Machine-learning estimates, not calculations

compound  method  work per unit area to separate the interface into two free surfaces [J/m²]
BaPd(111) (Cmcm)/CuAl(10-1) (C2/m) interface  ML-estimated r2SCAN+rVV10  2.19